Estimates, from a fitted model

ML-estimated band gap [electronvolts]:
O$_{0.9}$Nb$_{0.1}$Se$_{2}$ | 1.83
Rb2In2Br6 | 2.70
CdH$_{2}$ | 3.41
Na$_{4.99}$HfCu$_{0.01}$As$_{3}$ | 1.17
Ba$_{0.4}$Sr$_{0.6}$Gd$_{2}$Al$_{2}$O$_{7}$ | 5.86
LiHoS$_{2}$ | 3.50
Pnma NdInS$_{3}$ | 1.65
I$\bar{4}$3d Bi$_{4}$Si$_{2.85}$Te$_{0.15}$O$_{12}$ | 4.26